Properties predicted by machine learning for real and hypothetical materials (not simulated directly)

At the ML-hybrid DFT (HSE06) level, Ba2GaTaO6 (space group Fm-3m, no. 225) shows an electronic contribution to the dielectric constant of 4.27. At the ML-hybrid DFT (HSE06) level, alpha-BaZn2P2 shows an electronic contribution to the dielectric constant of 10.0.